Estimates for ideal, clean interfaces

Crystal, Theory, Remark, Ideal work of separation (W_sep) [J m-2]
Ta2C(01-11) (P-3m1)/IrO2(101) (P42/mnm) junction, ML-estimated r²SCAN+rVV10, -, 4.3
Ag(110) (Fm-3m)/ZnS(10-10) (P63mc) [4H polytype] junction, ML-estimated r²SCAN+rVV10, this method failed a lab check: work of separation, 0.9